# Properties predicted by machine learning for real and hypothetical materials

Compound; Space group; Theory; E_form [eV/atom]
AcCu3Sc2S6; Pmmn; ML-DFT (r2SCAN); -1.55